ML estimates.

ML-DFT (r2SCAN) run on monoclinic C4H5GdN2O7S (001) (P21/c, #14) finished: surface energy per unit area = 0.3 J m-2
ML-hybrid DFT (HSE06) run on monoclinic LaAlS2 (Cm, #8) finished: electronic dielectric constant = 10
ML-DFT (PBEsol) run on Ti4MoGe3 (I4/mcm) finished: shear modulus μ = 79 GPa
ML-DFT (r2SCAN) run on rhombohedral Pr2IrPt3 (R-3m, #166) finished: ω_p = 3.7 eV
ML-r²SCAN+rVV10 with HSE06 band edges run on monoclinic BiVO4(010) with a Sb2Te(0001) overlayer (remark: this method failed a lab check) finished: n-type barrier height = 0.3 eV
ML-r²SCAN+rVV10 run on Sb(0001)–Al-terminated Ti2AlC(0001) (211 MAX type) interface (remark: this method failed a lab check) finished: separation work = 0.8 J m-2
ML-r²SCAN+rVV10 with HSE06 band edges run on GeS2 (R-3m), Sc on Ge's site (remark: further charges may be stable) finished: (−/0) charge transition level above the VBM = 0.4 eV
ML-DFT (r2SCAN) run on rhombohedral La3NdV4O16 (R-3, #148) finished: α_V/3 at 300 K = 7 10⁻⁶/K
ML-r²SCAN+rVV10 run on orthorhombic ZnBeSe2 (Pna21, #33) finished: hole effective mass = 0.8 m_e
ML-DFT (r2SCAN) run on a-B15Fe25Nb15W45 (remark: a learned potential made the glass; the modulus is about 15% above a fully relaxed glass's) finished: Young's modulus E = 199 GPa
ML-r²SCAN+U run on tetragonal In2WO4Br4 (I41/amd, #141) finished: enthalpy of formation = -1.5 eV per atom
ML-DFT (r2SCAN) run on rhombohedral LaFe7Ge2Pd3W (R-3m, #166) finished: shear modulus μ = 53 GPa